Learned estimates of DFT results for materials that may not exist (not first-principles results):

Within ML-r2SCAN meta-GGA, Mn2ScZrS6 [R3, #146] is found to have an estimated band gap of 0.0 eV.